A fitted model's guesses for known or invented materials (not calculations)

[ML-r²SCAN+rVV10 with HSE06 band edges] film of orthorhombic Ca2Si (100) on cubic ScF3 (110): valence band offset of Ca2Si with respect to ScF3 = 6.90 eV
[ML-r²SCAN+rVV10 with HSE06 band edges] Cmcm SnSe(010) on P4/nmm Bi2OS2(001): valence band offset of SnSe with respect to Bi2OS2 = 1.07 eV
[ML-r²SCAN+rVV10 with HSE06 band edges] film of hexagonal WSe2 (0001) on trigonal La2O2Se (01-11): valence band offset of WSe2 with respect to La2O2Se = 0.12 eV
[ML-r²SCAN+rVV10 with HSE06 band edges] film of tetragonal AlGaAs2 (100) [zincblende (110)] on cubic Li2O (111): valence band offset of AlGaAs2 with respect to Li2O = 1.13 eV
[ML-r²SCAN+rVV10 with HSE06 band edges] P-4m2 Ga2AsP(100) [zincblende (110)] on Amm2 BaTiO3(100): valence band offset of Ga2AsP with respect to BaTiO3 = 2.73 eV
[ML-r²SCAN+rVV10 with HSE06 band edges] P-4m2 AlInP2(100) [zincblende (110)] on P213 ZrOS(100): valence band offset of AlInP2 with respect to ZrOS = 1.40 eV
[ML-r²SCAN+rVV10 with HSE06 band edges] R-3 ZnSnF6(01-12) on Cmce Bi2TeO6(010): valence band offset of ZnSnF6 with respect to Bi2TeO6 = -2.10 eV
[ML-r²SCAN+rVV10 with HSE06 band edges] film of tetragonal InGaAs2 (112) [zincblende (110)] on GeO2 (100) (I-42d): valence band offset of InGaAs2 with respect to GeO2 = 3.69 eV